Estimates, from a fitted model

For each compound: ML-estimated formation enthalpy [eV/atom]; ML-estimated modulus of compression [gigapascals]; ML-estimated Debye temperature Θ_D [K]; ML-estimated volume per atom [Å³/atom]; ML-estimated melting point [K]
SrSn3: -0.49 40.4 196 28 940
MnClO: -1.70 32.3 281 16.5 1033
AgRuO2: -0.73 167 305 12.5 1549
HfHgF5: -3.14 45.8 195 14.6 762
Sc0.01Al0.99N: -1.64 207 949 10.5 2776
YbTiSbO6: -2.88 167 498 11.9 2049
Na2CaTiH2O5: -2.36 54 455 11.9 1030
Be3Se4: -0.75 55 333 18.1 1306
Nb2Se2O3: -1.98 56 278 17.9 1353
RbClO2F2: -1.09 13.0 178 18.2 382
Sc2Se3: -1.91 56 297 24 1813
Rb3H7Ru: -0.29 16.5 203 17.3 711
K9TmSb4: -0.60 17.1 171 39 1081
Na3GaN2: -0.33 59 432 14.4 1077
I2O7: -0.14 28.2 275 14.4 465
Cd2Sn3Sb4O18: -1.73 176 470 11.9 1621
O13Rb3TaW3: -2.45 67 289 15.6 1342
orthorhombic HNO3 [Pbca]: -0.44 13.0 268 10.8 278
K2Cd2HgS2O10: -1.65 57 289 14.4 1082
K7CuSb3F18: -2.69 26.6 252 16.8 793
HoHf2Zr2V5O22: -3.03 98 402 14.5 1855
Ti0.46W0.54B2: -0.64 295 782 8.4 2874
RbNbS3: -1.24 27.6 217 26 1156
CeBrO: -3.29 53 254 21 1798
Ga4CuSeS6: -0.86 61 312 21 1358
ErAs3: -0.76 73 257 21 1354
Ru2Si: -0.38 251 434 13.1 2018
Bi4O5: -1.20 50 215 17.2 1129
Sn0.095Ge0.855Se: -0.29 31.7 207 24 770
rhombohedral TiCrO3 [R-3]: -2.84 179 638 10.2 2119
Nb3P5: -0.82 177 560 15.8 1881
La10S14O: -2.59 76 281 24 1924